amorphous Zr0.2Sn0.8O2/InGaAs2 interface; ML-r2SCAN with hybrid band edges (remark: a learned potential made the glass; this method failed a lab check); electron barrier from InGaAs2 into Sn0.8Zr0.2O2 0.1 eV